# Machine-learning estimates for materials that may not exist (not calculations)

Ca4Bi3 (Pmma) was studied in ML-r2SCAN, where its cohesion energy equals 3.17 eV/atom.